LaYPt2Ge2 (P-3m1) by ML-r2SCAN meta-GGA -> plasma energy ħω_p 4.37 eV